Machine-learning estimates, not calculations

compound  theory  remark  interfacial work of separation [J/m^2]
I-42d CuGaSe2(110) on P-3m1 Pr2O2Se(0001)  estimated r2SCAN+rVV10  -  0.7
P213 RhSi(110) on I4mm BaSrTi2O6(100) [perovskite (110)]  estimated r2SCAN+rVV10  this method failed a lab check: work of separation  1.43